Ac2Se3 in Pnma, Ac vacancy, in the growth that favours it most; ML-r2SCAN with HSE06 band edges (remark: further charges may be stable); formation energy with Fermi level at valence band top (charge +2): 1.98 eV
Nb5V3 in No. 38; ML-r²SCAN; elastic constant (C66): 30.5 GPa
NiZn3(CO3)4 in R-3; ML-r²SCAN; hydrostatic bulk modulus: 140 GPa
As3Mo3Rb2 in No. 187; ML-r2SCAN+rVV10; reflectance (650 nm): 39.1 %
GaPt3Rh in No. 63; ML-r²SCAN; colour CIELAB (L*): 84.7
P-62m TaN(10-10) on I4/mcm Ni2B(101); ML-r2SCAN+rVV10; contact potential: -1.09 eV
LiS3 in No. 44; ML-r2SCAN and HSE06; largest longitudinal e: 0.22 C/m²
AsHf2Pt3 in No. 99; ML-r²SCAN; Debye temperature: 259 K
AsCa2InTe5 in No. 36; ML-r2SCAN with spin–orbit coupling; conduction spin splitting: 19.6 meV
AuLaZn3 in No. 107; ML-r²SCAN; width of hyperbolic range: 0.000 eV
copper dioxide in No. 12; ML-r2SCAN+U+rVV10; elastic constant (C11): 194 GPa
In2O7PbSb2 in No. 155; ML-r²SCAN; reflectance below the gap: 0.123
Pt (001)/CrB-type VB (101) stack; ML-r2SCAN+rVV10; spacing: 1.48 Å
Ti2RhCu2Ge2Si2 in P4/nmm; ML-r²SCAN; Poisson ratio: 0.277
Bi4CuLa2 in No. 115; ML-r2SCAN+rVV10; resistivity times mean free path: 19.6 ×10⁻¹⁶ Ω m²
MnCo2Al4 in R-3m; ML-r2SCAN+rVV10; lead of parallel spins over the best other order: -11 meV per magnetic atom
Al2InLa2 in No. 65; ML-r²SCAN; resistivity times mean free path along best axis: 17.7 ×10⁻¹⁶ Ω m²
Sc3PtGe3 in C2/m; ML-r²SCAN; interband ε2 (3 eV): 14.4
Ba10(AsO4)6Se in P-3; ML-r2SCAN shifted to the HSE06 gap; birefringence at 589 nm: 0.0085
Al2O9P2Rb2 in No. 2; ML-r2SCAN shifted to the HSE06 gap; refractive index at 589 nm: 1.53
AsGa3Ge4Sr2 in No. 115; ML-r²SCAN; mean interband ε2 from 800 to 2500 nm: 20.4
Al4Co2Ni3 in No. 164; ML-r²SCAN; interband ε2 (1.5 eV): 15.9
C32H26LiN8O10 in No. 2; ML-r2SCAN+rVV10 shifted to the HSE06 gap; Abbe number: 13.3
Hf2Ru3Sb2 in No. 160; ML-r2SCAN shifted to the HSE06 gap; refractive index at 589 nm (along c): 5.47
Be4Fe2Ti in No. 139; ML-r²SCAN; interband ε2 (2 eV): 21.0
Cs4In7Sn2 in No. 166; ML-r²SCAN; elastic constant (C12): 11 GPa
Ba8Cu24Ge3Te4S in C2/m; ML-r²SCAN; absorption of a small sphere in water (700 to 1350 nm): 6.43 μm²/μm³
F4FeRa in No. 36; ML-r2SCAN+U; mean sound speed: 2.20 km/s
GdH5Hf6N2O15Zr in No. 2; ML-r2SCAN+rVV10; longitudinal sound speed: 4.87 km/s
Bi2Pd3Zn2 in No. 12; ML-r2SCAN+rVV10; reflectance (633 nm): 60.9 %
H10N16 in No. 14; ML-r2SCAN+rVV10; density: 1.58 g/cm³
Cs2O3Sn2 in No. 166; ML-r2SCAN shifted to the HSE06 gap; refractive index at 589 nm (across c): 2.45